Compound; Functional; Remark; Young modulus [GPa]
non-crystalline In₁₁Sb₁₁Te₇₈; ML-r²SCAN+rVV10; a learned potential made the glass; 21.2
amorphous Ni83Al17 oxide; ML-r²SCAN+rVV10; a learned potential made the glass; 112